Surrogate-model predictions

With ML-predicted HSE06, we obtain for Br on O's site next to Cu on Hf's site in HfO2 (Pca21) a binding energy (positive if they attract) (Br_O(0) + Cu_Hf(-3) → Br_O–Cu_Hf(-3)) of 1.64 eV.